Output of a DFT surrogate for possibly hypothetical materials (not simulated directly).

the interface between Sc₂Pt and Ge(110) was studied in ML-r2SCAN with HSE06 band edges (remark: this method failed a lab check), where its n-type Schottky barrier equals 0.45 eV. the interface between ZrAl₃ and SiGe(110) was studied in ML-r2SCAN with HSE06 band edges (remark: this method failed a lab check), where its n-type Schottky barrier equals 0.57 eV.